ML estimates for possibly hypothetical materials:

## (100) Ba₉Na₃P₃N₄ surface in Cm, from the bulk band edges
ML-r2SCAN meta-GGA results
ionization energy: 1.98 eV

## (110) Ra₃O₄ surface in P4₂/mbc, from the bulk band edges
ML-r2SCAN meta-GGA results
ionization energy: 2.90 eV

## (011) BaY₄Ti₅O₁₇ surface in P2₁/m, from the bulk band edges
ML-r2SCAN meta-GGA results
ionization energy: 6.45 eV

## Ni4MnO5 in C2/m, (101) surface, from the bulk band edges
ML-r²SCAN+U results
ionization energy: 4.37 eV